# Estimates from a network trained on simulations for known or invented materials

interface of ZnS1−xSex (x = 0.9375) with ZnxCd1−xS (x = 0.5) on GaAs(001)
functional: ML-HSE06 with spin–orbit coupling
estimated first layer's gap: 2.36 eV

interface of InxGa1−xAs (x = 0.6875) with In0.625Ga0.375As0.5P0.5 on InAs(110)
functional: ML-HSE06 with spin–orbit coupling
estimated first layer's gap: 0.248 eV

interface of ZnxMg1−xS (x = 0.9375) with HgxZn1−xS (x = 0.125) on GaP0.9375Sb0.0625(110)
functional: ML-HSE06 with spin–orbit coupling
estimated first layer's gap: 3.23 eV

interface of InxGa1−xP (x = 0.5) with AlAs1−xSbx (x = 0.75) on ZnTe(001)
functional: ML-HSE06 with spin–orbit coupling
estimated first layer's gap: 0.77 eV

interface of InxGa1−xAs (x = 0.5625) with InAs1−xPx (x = 0.5) on GaSb(001)
functional: ML-HSE06 with spin–orbit coupling
estimated first layer's gap: 0.261 eV

interface of InxGa1−xAs (x = 0.25) with ZnSe1−xTex (x = 0.5) on InP(001)
functional: ML-HSE06 with spin–orbit coupling
estimated first layer's gap: 0.63 eV

interface of GaAs1−xSbx (x = 0.6875) with In0.625Al0.375As0.625P0.375 on In0.375Al0.625As(001)
functional: ML-HSE06 with spin–orbit coupling
estimated first layer's gap: 0.67 eV

interface of InxGa1−xAs (x = 0.6875) with InxGa1−xP (x = 0.6875) on InP(110)
functional: ML-HSE06 with spin–orbit coupling
estimated first layer's gap: 0.497 eV

In0.3125Ga0.6875As0.75Sb0.25/In0.5Al0.5As on AlAs0.375Sb0.625(001)
functional: ML-HSE06 with spin–orbit coupling
estimated first layer's gap: 0.348 eV

interface of InxGa1−xP (x = 0.5) with AlxGa1−xAs (x = 0.125) on MgS0.5Se0.375Te0.125(001)
functional: ML-HSE06 with spin–orbit coupling
estimated first layer's gap: 1.48 eV

Si0.5Ge0.5/Ge on GaAs(001)
functional: ML-HSE06 with spin–orbit coupling
estimated first layer's gap: 0.85 eV

In0.8125Al0.1875P/Al0.3125Ga0.6875As on In0.4375Al0.5625As(001)
functional: ML-HSE06 with spin–orbit coupling
estimated first layer's gap: 1.75 eV

In0.1875Al0.8125As0.875Sb0.125/In0.75Al0.25As0.875Sb0.125 on InP(001)
functional: ML-HSE06 with spin–orbit coupling
estimated first layer's gap: 1.68 eV

interface of In0.5625Al0.4375As0.25P0.75 with Al0.75Ga0.25As0.3125Sb0.6875 on GaAs(001)
functional: ML-HSE06 with spin–orbit coupling
estimated first layer's gap: 2.01 eV

interface of InxAl1−xSb (x = 0.625) with AlAs1−xSbx (x = 0.6875) on AlSb(001)
functional: ML-HSE06 with spin–orbit coupling
estimated first layer's gap: 0.80 eV

Si0.53125Ge0.46875/Ge on Si0.75Ge0.25(001)
functional: ML-HSE06 with spin–orbit coupling
estimated first layer's gap: 0.92 eV

interface of InAs1−xPx (x = 0.375) with AlAs1−xSbx (x = 0.9375) on InAs(001)
functional: ML-HSE06 with spin–orbit coupling
estimated first layer's gap: 0.56 eV

interface of In0.0625Al0.4375Ga0.5P with GaAs on GaAs(001)
functional: ML-HSE06 with spin–orbit coupling
estimated first layer's gap: 1.83 eV

interface of In0.25Al0.625Ga0.125Sb with In0.1875Al0.1875Ga0.625As on Al0.8125Ga0.1875As(001)
functional: ML-HSE06 with spin–orbit coupling
estimated first layer's gap: 0.499 eV

interface of In0.1875Ga0.8125As0.9375P0.0625 with Al0.6875Ga0.3125As0.375P0.625 on GaAs(001)
functional: ML-HSE06 with spin–orbit coupling
estimated first layer's gap: 1.10 eV

interface of Al0.0625Ga0.9375As0.5625Sb0.4375 with In0.25Al0.0625Ga0.6875As on InP(110)
functional: ML-HSE06 with spin–orbit coupling
estimated first layer's gap: 0.73 eV

interface of Al0.5Ga0.5P0.6875Sb0.3125 with ZnS0.3125Se0.4375Te0.25 on GaAs(001)
functional: ML-HSE06 with spin–orbit coupling
estimated first layer's gap: 1.50 eV

interface of HgxMg1−xS (x = 0.0625) with Al0.0625Ga0.9375As0.375Sb0.625 on GaAs(001)
functional: ML-HSE06 with spin–orbit coupling
estimated first layer's gap: 3.76 eV

interface of In0.8125Ga0.1875As0.1875P0.8125 with MgSe on InP(110)
functional: ML-HSE06 with spin–orbit coupling
estimated first layer's gap: 1.18 eV